At the ML-r2SCAN+U+rVV10 level, Mg2NiTeO6 [P1] shows a cell volume per atom of 11 Å³ per atom. At the ML-DFT-r2SCAN level, Ag2ScF6 [No. 58] shows a cell volume per atom of 16 Å³ per atom. At the ML-DFT-r2SCAN level, Ba6Nb2O11 [P1] shows a cell volume per atom of 18 Å³ per atom. At the ML-DFT-r2SCAN level, LiYZnGe3 [P4mm] shows a cell volume per atom of 19 Å³ per atom. At the ML-DFT-r2SCAN level, Ca2La2TmPd3 [No. 25] shows a cell volume per atom of 27 Å³ per atom. According to ML-DFT-r2SCAN, HfIr6Si4 [No. 187] has a cell volume per atom of 14 Å³ per atom. At the ML-DFT-r2SCAN level, SrRh2Ga2 [I4/mmm] shows a cell volume per atom of 19 Å³ per atom. According to ML-r2SCAN+rVV10, C12H14O4Mo [No. 4] has a cell volume per atom of 9.5 Å³ per atom. At the ML-r2SCAN+rVV10 level, Ba3Ca3Ti2Se10 [No. 179] shows a cell volume per atom of 28 Å³ per atom. At the ML-DFT-r2SCAN level, Sc2SeS [No. 160] shows a cell volume per atom of 19 Å³ per atom. According to ML-DFT-r2SCAN, Ag3(AsF6)I2 [C2/m] has a cell volume per atom of 20 Å³ per atom. At the ML-r2SCAN+rVV10 level, Se3SI12Br4 [No. 2] shows a cell volume per atom of 38 Å³ per atom. At the ML-DFT-r2SCAN level, Y6Ni9Sn4Pt [No. 2] shows a cell volume per atom of 18 Å³ per atom. According to ML-DFT-r2SCAN, La2RuSn [No. 123] has a cell volume per atom of 27 Å³ per atom. According to ML-DFT-r2SCAN, SrGaGe [Imm2] has a cell volume per atom of 25 Å³ per atom. According to ML-DFT-r2SCAN, RhIr5Si4 [No. 12] has a cell volume per atom of 14 Å³ per atom. According to ML-r2SCAN+rVV10, GeOF2 [No. 20] has a cell volume per atom of 14 Å³ per atom. At the ML-DFT-r2SCAN level, LaVAsO [No. 129] shows a cell volume per atom of 19 Å³ per atom. According to ML-DFT-r2SCAN, Na4Np3AsN8 [No. 166] has a cell volume per atom of 14 Å³ per atom. At the ML-DFT-r2SCAN level, Sc3NbIn2Cd2 [No. 156] shows a cell volume per atom of 22 Å³ per atom. At the ML-DFT-r2SCAN level, LaYMgRhO6 [No. 6] shows a cell volume per atom of 12 Å³ per atom. At the ML-DFT-r2SCAN level, Ce5Nb5CrGa3Co6 [No. 71] shows a cell volume per atom of 18 Å³ per atom. At the ML-DFT-r2SCAN level, LiNbMnAl [No. 216] shows a cell volume per atom of 14 Å³ per atom. According to ML-DFT-r2SCAN, PdCu2O4 [No. 130] has a cell volume per atom of 11 Å³ per atom. According to ML-DFT-r2SCAN, PbZn16Hf15O48 [No. 146] has a cell volume per atom of 12 Å³ per atom. According to ML-r2SCAN+U, MgScO2Br [No. 11] has a cell volume per atom of 17 Å³ per atom. According to ML-DFT-r2SCAN, TiNiS2 [No. 225] has a cell volume per atom of 15 Å³ per atom. At the ML-DFT-r2SCAN level, TbZr7Ti2Al2 [No. 71] shows a cell volume per atom of 22 Å³ per atom. According to ML-DFT-r2SCAN, Ba2Sc3Ag2OF13 [No. 2] has a cell volume per atom of 14 Å³ per atom. At the ML-DFT-r2SCAN level, Y3Mn3Pd2Cu [No. 189] shows a cell volume per atom of 20 Å³ per atom. According to ML-DFT-r2SCAN, Ca3Ta4N8 [No. 166] has a cell volume per atom of 13 Å³ per atom. According to ML-r2SCAN+rVV10, Rb2Na3InI6 [No. 12] has a cell volume per atom of 40 Å³ per atom.